Estimated by a model fitted to DFT

[estimated r2SCAN+rVV10] V₃B₄(112) on NbB(001): interfacial work of separation = 4.3 J m-2
[estimated r2SCAN+rVV10] TiW(111) [bcc (111)] on ZrTe₃(001): interfacial work of separation = 2.7 J m-2
[estimated r2SCAN+rVV10] Cmcm ZrGe2(021) on P4/mmm TiAlN2(001) [rock salt (100)]: interfacial work of separation = 1.7 J m-2
[estimated r2SCAN+rVV10] TiW(111) [bcc (111)] on Mo(110): interfacial work of separation = 4.8 J m-2
[estimated r2SCAN+rVV10] NiSb₂(010) on SnO(001) (remark: this method failed a lab check: work of separation): interfacial work of separation = 0.4 J m-2
[estimated r2SCAN+rVV10] Fm-3m Pb(100) on I4/m Nb4N5(100): interfacial work of separation = 1.2 J m-2
[estimated r2SCAN+rVV10] PdAs₂(111) on TaSi₂(0001): interfacial work of separation = 2.8 J m-2
[estimated r2SCAN+rVV10] TiTe₂(0001) on Lu(10-10): interfacial work of separation = 2 J m-2
[estimated r2SCAN+rVV10] Ag₃PO₄(110) on ScTaO₄(010): interfacial work of separation = 1 J m-2
[estimated r2SCAN+rVV10] Pt₂Ge(10-10) on BAs(110) (remark: this method failed a lab check: work of separation): interfacial work of separation = 2.2 J m-2
[estimated r2SCAN+rVV10] C2 Ni5Ge3(100) on Fm-3m KCl(110) (remark: this method failed a lab check: work of separation): interfacial work of separation = 0.6 J m-2
[estimated r2SCAN+rVV10] LiTl(111) on V₆C₅(0001): interfacial work of separation = 2.5 J m-2
[estimated r2SCAN+rVV10] NiB(111) on Si(111) (remark: this method failed a lab check: work of separation): interfacial work of separation = 2.5 J m-2
[estimated r2SCAN+rVV10] FeAl₃Si₂(001) on CuInTe₂(001) (remark: this method failed a lab check: work of separation): interfacial work of separation = 1.8 J m-2
[estimated r2SCAN+rVV10] Ca(111) on LaMg₃(111): interfacial work of separation = 1.3 J m-2
[estimated r2SCAN+rVV10] Mg₂Ge(110) on LaGaO₃(100): interfacial work of separation = 1.6 J m-2